# Learned estimates of DFT results for materials that may not exist (not first-principles results)

Crystal & Symmetry & Functional & Result \\
\hline
Ca12FeIn3 & P4/mmm & ML-r²SCAN & ħω_p (max) 2.4 eV \\
Pu$_{2}$Fe$_{5}$Pd$_{5}$ & Pbam & ML-r²SCAN & transport spin polarisation 18 % \\
Zr$_{3}$MgN & Pm$\bar{3}$m & ML-r²SCAN & F$_{vib}$ including zero-point energy at 1000 K -319 meV per atom \\
Fddd TiSi2(010) on R-3 MgTiO3(01-12) & - & ML-r2SCAN+rVV10 & minimum interfacial distance 1.8 Å \\